Neural-network predictions for materials that may not exist (not calculations)

ML-DFT (r2SCAN) run on Ni₂TiRh (P4/mmm, tetragonal) finished: −ε_1/ε_2 at 633 nm = 0.00
ML-DFT (r2SCAN) run on Zr₂Y₄SmLa₅O₂₁ (P1, triclinic), at 300 K finished: phonon thermal conductivity κ_ph in grains of size 100 nm = 2.11 W m⁻¹ K⁻¹